A fitted model's guesses for possibly hypothetical materials.

* amorphous Al83Zr9Si8 oxynitride with 35% N: ML-r²SCAN+rVV10 (remark: a learned potential made the glass) density 3.38 g/cm³
* Zn0.3125Cd0.6875Se/Cd0.25Mg0.75S0.4375Se0.5625 on MgS0.3125Se0.6875(001): ML-HSE06 + SOC (remark: this method failed a lab check) hole barrier from the first layer into the second 0.84 eV
* Ga–As–Te glass (53 at.% Ga, 33 at.% As and 14 at.% Te): an ML model of a learned potential density 4.96 g/cm³
* FrCoAlF6 (#74), at a temperature of 300 K: ML-r²SCAN+U isotopically pure lattice thermal conductivity 1.81 W/(m K)
* SiC (#160), P-on-Si substitution (P_Si): ML-HSE06 (remark: further charges may be stable) transition level above valence band (+1/0) 2.77 eV
* Ge14H14AgN5O3 (#13), Ag vacancy hopping, ion charge: 1, path: the easiest: ML-HSE06 on a learned potential's paths migration barrier 1.25 eV
* YGa2 (Fd-3m), (210) surface: ML-r²SCAN+rVV10 surface energy 1.42 J/m2
* Sm2Tm3Co2(310) surface (#15): ML-PBEsol surface energy 1.13 J/m2
* C9H10FeS6O (#2): ML-r²SCAN+rVV10 formation energy -0.08 eV/atom
* rhombohedral Ti2O3(01-12)/rhombohedral Ga2O3(0001): ML-r²SCAN+rVV10 (remark: this method failed a lab check) work of separation 1.94 J/m²
* Ni2PdSi (Cmcm): ML-r2SCAN phonon-limited resistivity at 300 K 10.8 μΩ cm
* monolayer MoSSe (S side down) on IrO2(110): ML-r²SCAN+rVV10 with HSE06 band edges (remark: this method failed a lab check) electron barrier 1.15 eV